Values estimated by a neural network for known or invented materials

According to ML-r2SCAN+U and HSE06, La7FeW6O30 (Cmc2_1) has a static k value of 24.0.

At the ML model of a learned potential level, non-crystalline Al16.6Y9.8Si9.4Ti1.9O62.3 shows a mass density of 3.42 g/cc.

At the ML-DFT-r2SCAN level, non-crystalline Sc12.6Nb8.6Si7Ta5O66.8 (remark: a learned potential made the glass) shows a formation energy of -3.08 eV atom⁻¹.

According to ML-r2SCAN with HSE06 band edges, an YNi/6H-SiC(0001) Schottky contact (remark: this method failed a lab check) has an E_c − E_F at the interface of 0.89 eV.

At the ML-DFT-HSE06 level, a magnesium monovacancy in BaMgGe (Pnma) (remark: further charges may be stable) shows a (0/-) defect level above the top of the valence band of 0.00 eV.

According to ML-r2SCAN+rVV10, Na(100)/ZnFe2O4(110) (remark: this method failed a lab check) has a work of separation of 1.78 J m⁻².

At the ML-DFT-r2SCAN level, Cs3AgCu4Si4Se12 (P4cc) (temperature: 300) shows a r2SCAN-BTE orientationally averaged lattice thermal conductivity at 300 K in the isotopically pure limit of 0.35 W m⁻¹ K⁻¹.

According to ML-DFT-r2SCAN, the IrSc–a-ZrO2 interface (remark: a learned potential made the glass; this method failed a lab check) has a metal gate effective work function of 3.72 eV.

At the ML-DFT-r2SCAN level, MgCuAg14 (Amm2) shows a formation energy per atom of 0.00 eV atom⁻¹.

At the ML-DFT-r2SCAN level, Cs2Sc2S3O (P2_1) shows a CBM effective mass of 1.68 m_0.

At the ML-r2SCAN, from the Fermi surface level, Fe3Ir4Si (I4/mmm) shows an average unscreened plasma frequency of 3.63 eV.

At the ML-DFT-r2SCAN level, Sc5GaS4 (Pmm2) shows a formation energy per atom of -1.82 eV atom⁻¹.

According to ML-DFT-r2SCAN, KSrCdPF10 (Imm2) has a m_h* of 7.4 m_0.

According to ML-r2SCAN+U, CaFe3Si4O12 (C2) (remark: without LO-TO splitting) has a highest phonon wavenumber at q = 0 (without LO–TO splitting) of 1073 cm⁻¹.

At the ML-r2SCAN+rVV10 level, K3Cu3Th2S7 (Cmcm) shows a formation energy per atom of -1.52 eV atom⁻¹.

At the ML-r2SCAN+rVV10 level, CuAu(101) on BP(110) (remark: this method failed a lab check) shows a work of separation of 2.01 J m⁻².

According to ML-DFT-r2SCAN, a LaCu2/4H-SiC(000-1) Schottky contact has an interfacial energy σ of 1.25 J m⁻².

At the ML-DFT-r2SCAN level, CaGaSbO5 (C2/c) shows a CBM effective mass of 0.37 m_0.

According to ML-r2SCAN with HSE06 band edges, ZrAl3 on diamond(110) (remark: this method failed a lab check) has an E_c − E_F at the interface of 4.33 eV.

According to ML-DFT-r2SCAN, Ni3SiC (Pm-3m) has an estimated band gap of 0.00 eV.

According to ML-r2SCAN+rVV10, Mo(100)/TiTe2(0001) (remark: this method failed a lab check) has a work of separation of 2.05 J m⁻².

According to ML-r2SCAN+rVV10 with HSE06 band edges, monolayer phosphorene on CoSi2(111) (remark: this method failed a lab check) has an E_c − E_F at the interface of 0.56 eV.

According to ML-DFT-HSE06, Ca2RuO5 (P4/mmm) has an estimated band gap of 0.80 eV.

At the ML model of the study of a defect (r2SCAN, against HSE06's band edges, with one trapped carrier's self-interaction removed) level, strontium at the calcium position in Ca5Ge3O11 (P-1) (remark: further charges may be stable) shows a defect formation energy E_f (E_F at midgap, most favorable chemical potentials) of 0.12 eV.

At the ML model of a dielectric-dependent hybrid+SOC level, SrHfO3/LaScO3, strained to KTaO3 (001) (remark: this method failed a lab check) shows a band offset CBM(second layer) − CBM(first layer) of 0.41 eV.

At the ML-r2SCAN+rVV10 with HSE06 band edges level, an Ag(100) contact to single-layer arsenene (remark: this method failed a lab check) shows an E_c − E_F at the interface of 0.55 eV.

At the ML model of a dielectric-dependent hybrid+SOC level, KNbO3/BaZrO3, strained to Sr0.5Pb0.5SnO3 (001) (remark: this method failed a lab check) shows a band offset CBM(second layer) − CBM(first layer) of 2.04 eV.

At the ML-DFT-r2SCAN level, ErS on AlP(110) shows an interfacial energy σ of 0.48 J m⁻².

According to ML-r2SCAN+rVV10 with HSE06 band edges, TiO2(100) (P4_2/mnm) covered by CaWO4(001) has a band offset VBM(film) − VBM(substrate) of -0.94 eV.

According to ML-DFT-r2SCAN, Al3Zn3MoN7 (P-43m) (at 300 K) has a lattice thermal conductivity κ_l in the absence of isotopic disorder of 47 W m⁻¹ K⁻¹.

According to ML-r2SCAN with HSE06 band edges, TaSi2 on 4H-SiC(000-1) (remark: this method failed a lab check) has an E_c − E_F at the interface of 1.40 eV.

According to ML-r2SCAN with HSE06 band edges, a CuS2/AlN(10-10) Schottky contact (remark: this method failed a lab check) has an E_c − E_F at the interface of 2.97 eV.